Surrogate-model predictions

Crystal, Symmetry, Case, Functional, Migration barrier [eV]
zinc-blende boron arsenide, "F-43m, no. 216", "H hopping between interstitial positions, singly negative", ML-predicted r2SCAN, 1.13
zinc-blende ZnS, "F-43m, no. 216", "Br hopping between interstitial positions, singly positive", ML-estimated r2SCAN, 0.66